ML-r²SCAN+rVV10 predicts that Ga₃NS₃(100) [Pmn2₁] has an ionization potential (IP) of 6.33 eV.

ML-r²SCAN gives IrYO₃(010) [Pnma] an ionization potential (IP) of 5.29 eV.

ML-r²SCAN gives PbRbCsS₃(112) [P1̄] an ionization potential (IP) of 4.92 eV.

ML-r²SCAN+rVV10 predicts that GaSbSeS₂(001) [Cmc2₁] has an ionization potential (IP) of 5.90 eV.

ML-r²SCAN+rVV10 gives Cs₃As₉P₂(011) [Pbcn] an ionization potential (IP) of 4.06 eV.

ML-r²SCAN+U+rVV10 predicts that the (11-20) surface of LiAlCr3VO8 [R3m] has an ionization potential (IP) of 4.75 eV.

ML-r²SCAN predicts that the (001) surface of USiNb2O10 [Fddd] has an ionization potential (IP) of 8.65 eV.

ML-r²SCAN+rVV10 gives Y₈TeSe₈S₃(131) [C2] an ionization potential (IP) of 5.46 eV.

ML-r²SCAN+rVV10 predicts that a (112̄0)-oriented surface of MgSe (magnesium selenide) [P6₃/mmc] has an ionization potential (IP) of 5.54 eV.

ML-r²SCAN gives the (101) surface of BeAlVO4 [Pnma] an ionization potential (IP) of 4.02 eV.

ML-r²SCAN gives Sn₃O₃N₂(110) [Cmcm] an ionization potential (IP) of 6.16 eV.

ML-r²SCAN predicts that SiSO₅(101) [P1̄] has an ionization potential (IP) of 9.25 eV.